Compound, Space group, System, Functional, Remark, Result
BaGe on GaN(000-1), -, -, ML-r²SCAN, -, specific interfacial energy 1.22 J m-2
Mg₆CoHg₂, Amm2, -, ML-r²SCAN, -, modulus of elasticity in shear 23.9 GPa
"P–Te–Se glass (43 at.% P, 44 at.% Te and 13 at.% Se)", -, -, ML-HSE06, a learned potential made the glass, predicted band gap excluding tail states 1.42 eV
Zn₅SiMg, P4/mmm, -, ML-r²SCAN, -, compression modulus 73 GPa
"glassy Fe–Cr–Si–B (73 at.% Fe, 3 at.% Cr, 7 at.% Si and 17 at.% B)", -, -, ML-r²SCAN, a learned potential made the glass, material density 7.11 g/cm³
Y5Co3, P63/mcm, (10-12) surface, ML-r2SCAN+rVV10, -, vacuum work function 3.18 eV
"Ge–Si–As–Se–S glass (25 at.% Ge, 5 at.% Si, 17 at.% As, 13 at.% Se and 40 at.% S)", -, -, ML-HSE06, a learned potential made the glass, predicted band gap excluding tail states 2.36 eV
"(Al,Mg)Ox-inserted amorphous SiO₂/HfO₂ (inserted cations: 75% Al, 25% Mg)", -, -, ML-r²SCAN, a learned potential made the glass; this method failed a lab check; the HfO2 is largely crystalline, threshold-voltage change (ΔVTH) 0.013 V
PdRh₅Te₈, F4̄3m, -, ML-r²SCAN, -, compression modulus 94 GPa
Si0.78125Ge0.21875/Si0.5Ge0.5 on AlSb(001), -, -, ML-HSE06 + SOC, this method failed a lab check, conduction band offset ΔEc (positive if lower in Si₀.₇₈₁₂₅Ge₀.₂₁₈₇₅) 0.15 eV
"Al-Sn-O-N glass (cation ratio Al:Sn = 53:47, N/(N+O) = 0.16)", -, -, ML-r2SCAN with HSE06's shift, a learned potential made the glass; this method failed a lab check, predicted optical band gap Eg from the Tauc plot 2.99 eV
Fe (110)/Sr-ended SrHfO₃ (101) (orthorhombic perovskite type) stack, -, -, ML-r2SCAN+rVV10, this method failed a lab check, ideal work of separation (W_sep) 1.35 J m-2
TiV₂Al(101) surface, P4/nmm, -, ML-r²SCAN, -, vacuum work function 3.89 eV
Ba2AcY3UCu3O14, P-1, -, ML-r2SCAN+U, -, εs 19.9
Sb (011̄2)/HfS₂ monolayer junction, -, -, ML-r2SCAN+rVV10, -, ideal work of separation (unrelaxed) 0.34 J m-2
TiCu on Ge (001), -, -, ML-r2SCAN with HSE06 band edges, this method failed a lab check, Schottky barrier to the conduction band 0.45 eV